Neural-network predictions for possibly hypothetical materials (not first-principles results)

We ran ML-r2SCAN meta-GGA on CuPdTeO6 [C2/c] (remark: without LO-TO splitting) and found that its highest zone-center phonon frequency is 667 cm⁻¹. We ran ML-r2SCAN meta-GGA on Sr₄GaSbO₈ [Cmmm, orthorhombic] (remark: without LO-TO splitting) and found that its highest zone-center phonon frequency is 772 cm⁻¹.